Values estimated by a neural network for real and hypothetical materials:

Crystal & Symmetry & System & Functional & Remark & Result \\
\hline
GeGa$_{2}$Si$_{4}$ & Cmmm & - & ML-r²SCAN & - & plasma frequency 3.2 eV \\
NiSi$_{2}$(110)/WSi$_{2}$N$_{4}$ monolayer junction & - & - & ML-r²SCAN+rVV10 & - & unrelaxed separation energy per unit area 0.3 J/m² \\
a-SiO$_{2}$–ZrO$_{2}$–PbO (61 mol% SiO$_{2}$, 21 mol% ZrO$_{2}$, 18 mol% PbO) & - & - & ML-r²SCAN+rVV10 & a learned potential made the glass & energy of formation -2.9 eV per atom \\
P2/c LuTaO4(010) on P63mc ZnO(11-20) & - & - & ML-r²SCAN+rVV10 with HSE06 band edges & - & VBM of the film relative to the substrate -0.9 eV \\
Zr$_{2}$I$_{3}$Cl & Pmn2$_{1}$ & - & ML-r²SCAN & - & predicted VBM–CBM gap 0.5 eV \\
La$_{4}$Al$_{3}$GaO$_{12}$ & P$\bar{3}$c1 & - & ML-r²SCAN & - & valence-band hole effective mass 2.1 m_e \\
La & Im$\bar{3}$m & isolated Ta solute atom & ML-r²SCAN & - & E$_{sol}$ relative to the pure solute element 1.5 eV \\
Zr$_{4}$SbN$_{2}$S & P$\bar{6}$m2 & - & ML-r²SCAN & - & predicted VBM–CBM gap 0.0 eV \\